According to ML-r2SCAN+rVV10, K11GaSb5 in Pnma has a vibrational free energy (200 K) of -24.2 meV/atom.
According to ML-r²SCAN, Cs6Hg3LaLuO9 in P-1, triclinic has a vibrational free energy (200 K) of 3.2 meV/atom.
At the ML-r²SCAN level, Ba2Li2Te5U in C2/m, monoclinic shows a vibrational free energy (200 K) of -14.4 meV/atom.
At the ML-r2SCAN+rVV10 level, Ac2Te6CI2Br3 in P312 shows a vibrational free energy (200 K) of -20.0 meV/atom.
At the ML-r2SCAN+U level, CoSO4 in Pnma shows a vibrational free energy (200 K) of 82.9 meV/atom.
At the ML-r2SCAN+U level, BaBi2O6Sc in R3, rhombohedral shows a vibrational free energy (200 K) of 29.2 meV/atom.
At the ML-r2SCAN+rVV10 level, Ba4HIN2 in R-3m, rhombohedral shows a vibrational free energy (200 K) of 0.5 meV/atom.
At the ML-r²SCAN level, Bi2BrO4Yb in P4/mmm, tetragonal shows a vibrational free energy (200 K) of 26.6 meV/atom.